Estimates, from a fitted model

For each compound: ML-estimated bandgap [eV]; ML-estimated Debye temperature [kelvin]; ML-estimated atomic volume [Å³]; ML-estimated dielectric constant
Na₀.₇K₀.₃Cs₂PS₄ = 3.50 170 30.7 7.5
Rb₄MnCl₆ = 5.39 189 31.2 5.8
K₂SeF₆ = 4.83 234 16.09 6.9
Ca₂CuS₂F₂O₆ = 3.21 381 13.44 6.9
Cu₂ZnSiO₄ (I4̄, no. 82) = 2.41 369 11.32 8.7
NaGeAsS₄ = 2.46 221 23.9 11.7
In₀.₂₈Ga₀.₇₂As = 1.06 304 23.9 13.5
Mg2V1.6P0.4O7 = 3.26 564 11.90 8.6
Cl₂.₁I₀.₉P = 3.53 122 32.5 5.8
Y₃P₂S₂ = 1.22 350 22.8 17.2
FeOI = 1.83 211 21.1 9.6
Sr₃LuS₄Cl = 3.53 267 25.5 12.1
CaTa₂Ag₂Se₅O₁₈ = 3.61 310 14.39 22.2
RbYbZrZnO₅ = 3.66 385 13.99 15.9
Cu₂TeSe₃ = 0.73 218 21.7 15.3
ScMnAgS4 = 1.34 262 20.1 14.5